Surrogate-model predictions

crystal & theory & remark & work of separation [J/m²] \\
\hline
Sc (0001) on top of B-terminated NbB$_{2}$ (0001) (aluminium diboride type) & ML-predicted r2SCAN+rVV10 & this method has passed no lab check, and failed one on pairs that react & 6.57 \\
Pm-3m Ti3InN(110) on R-3m Ge4As2Te7(0001) & ML-predicted r2SCAN+rVV10 & this method failed a lab check: work of separation & 2.5 \\